Machine-learning estimates, not calculations

CuZn (110) bonded to GeO2 (101) (rutile type) was studied in ML-r2SCAN+rVV10 (remark: this method failed a lab check: a work of adhesion's change between two substrates), where its interfacial work of separation equals 1.5 J/m^2.

Im-3m Na(110) on Pm-3m SrTl(111) was studied in ML-r2SCAN+rVV10, where its interfacial work of separation equals 0.9 J/m^2.

Within ML-r2SCAN+rVV10, a WS2 (0001) [P63/mmc]/CaGeN2 (001) [I-42d] stack is found to have an interfacial work of separation of 0.5 J/m^2.

Within ML-r2SCAN+rVV10, a NiAs (10-11) [P63/mmc]/Ag (100) [Fm-3m] stack is found to have an interfacial work of separation of 2 J/m^2.

Within ML-r2SCAN+rVV10, Pm-3m Ni3Si(110) on P-3m1 SrMg2Sb2(10-11) (remark: this method failed a lab check: work of separation) is found to have an interfacial work of separation of 2.1 J/m^2.

a Gd2BiO2 (101) [I4/mmm]/CoAl (110) [Pm-3m] stack was studied in ML-r2SCAN+rVV10, where its interfacial work of separation equals 1.5 J/m^2.

a BaCO3 (101) [Pnma]/Ga2AsP (001) [P-4m2] [zincblende (100)] stack was studied in ML-r2SCAN+rVV10, where its interfacial work of separation equals 0.8 J/m^2.

a Ta2Ni (110) [I4/mcm]/TiSb2 (110) [I4/mcm] stack was studied in ML-r2SCAN+rVV10, where its interfacial work of separation equals 3.4 J/m^2.

Within ML-r2SCAN+rVV10, a CaBr2 (010) [Pnnm]/RbLaSe2 (10-14) [R-3m] stack is found to have an interfacial work of separation of 0.4 J/m^2.

Within ML-r2SCAN+rVV10, a HfH2 (101) [I4/mmm]/Ru2B3 (10-11) [P63/mmc] stack is found to have an interfacial work of separation of 3.6 J/m^2.

an Ir2P (111) [Fm-3m]/ZrAl3 (001) [I4/mmm] stack was studied in ML-r2SCAN+rVV10, where its interfacial work of separation equals 4 J/m^2.

a Cr3C2 (100) [Pnma]/NdTe (100) [Fm-3m] stack was studied in ML-r2SCAN+rVV10, where its interfacial work of separation equals 2.3 J/m^2.

Within ML-r2SCAN+rVV10, Sc(0001) on LiTaO3(10−10) (lithium niobate structure) (remark: this method failed a lab check: a work of adhesion's change between two substrates) is found to have an interfacial work of separation of 2.3 J/m^2.

Within ML-r2SCAN+rVV10, R-3m RbYS2(10-14) on F-43m InAs(110) is found to have an interfacial work of separation of 0.5 J/m^2.

Within ML-r2SCAN+rVV10, a SrSnO3 (010) [Pnma]/GaP (110) [F-43m] stack is found to have an interfacial work of separation of 1.2 J/m^2.

Within ML-r2SCAN+rVV10, a Ta5Si3 (110) [I4/mcm]/ScAlO3 (001) [Pnma] stack (remark: this method failed a lab check: work of separation) is found to have an interfacial work of separation of 2 J/m^2.

Within ML-r2SCAN+rVV10, a HfIr3 (110) [Pm-3m]/ZnO (11-20) [P63mc] stack (remark: this method failed a lab check: work of separation) is found to have an interfacial work of separation of 2.9 J/m^2.

a W5Si3 (110) [I4/mcm]/CuI (11-20) [P63mc] stack was studied in ML-r2SCAN+rVV10 (remark: this method failed a lab check: work of separation), where its interfacial work of separation equals 1.4 J/m^2.

P63/mcm Zr5Ge3(10-10) on Pnma YScO3(100) was studied in ML-r2SCAN+rVV10 (remark: this method failed a lab check: work of separation), where its interfacial work of separation equals 2.3 J/m^2.

a Co2AlSi2 (01-11) [P-3m1]/RbLaO2 (10-14) [R-3m] stack was studied in ML-r2SCAN+rVV10 (remark: this method failed a lab check: work of separation), where its interfacial work of separation equals 0.5 J/m^2.

Pm-3m SmRh(100) on Cmcm ScGe2(021) was studied in ML-r2SCAN+rVV10, where its interfacial work of separation equals 3.6 J/m^2.

Within ML-r2SCAN+rVV10, a CaIn2P2 (10-10) [P63/mmc]/LiI (100) [Fm-3m] stack is found to have an interfacial work of separation of 0.4 J/m^2.

Within ML-r2SCAN+rVV10, a Ba2PCl (0001) [R-3m]/KNdTe2 (0001) [R-3m] stack is found to have an interfacial work of separation of 0.3 J/m^2.

a Pt (111) [Fm-3m]/TlBiS2 (10-14) [R-3m] stack was studied in ML-r2SCAN+rVV10 (remark: this method failed a lab check: work of separation), where its interfacial work of separation equals 1.9 J/m^2.

a Hf3AlN (021) [Cmcm]/Zr3AlN (021) [Cmcm] stack was studied in ML-r2SCAN+rVV10, where its interfacial work of separation equals 4.8 J/m^2.

a Cu2SiSe3 (010) [Cc]/Rb2PtS2 (013) [Immm] stack was studied in ML-r2SCAN+rVV10, where its interfacial work of separation equals 0.7 J/m^2.

Within ML-r2SCAN+rVV10, R-3m PdCoO2(01-15) on P-3m1 MgI2(0001) (remark: this method failed a lab check: work of separation) is found to have an interfacial work of separation of 0.7 J/m^2.

Within ML-r2SCAN+rVV10, a SrSn2As2 (0001) [R-3m]/ThGe (100) [Fm-3m] stack is found to have an interfacial work of separation of 0.8 J/m^2.

an Ag2O (110) [Pn-3m]/ThNiSn (110) [F-43m] stack was studied in ML-r2SCAN+rVV10, where its interfacial work of separation equals 4.8 J/m^2.

La (111) bonded to Mo-terminated CuAl2-type Mo2B (001) was studied in ML-r2SCAN+rVV10 (remark: this method has passed no lab check, and failed one on pairs that react), where its interfacial work of separation equals 3.1 J/m^2.

Within ML-r2SCAN+rVV10, a NbGa3 (001) [I4/mmm]/LaP (100) [Fm-3m] stack (remark: this method failed a lab check: work of separation) is found to have an interfacial work of separation of 1.6 J/m^2.

Within ML-r2SCAN+rVV10, C2/m NbAs2(001) on Fm-3m Mg2Sn(110) (remark: this method failed a lab check: work of separation) is found to have an interfacial work of separation of 1.8 J/m^2.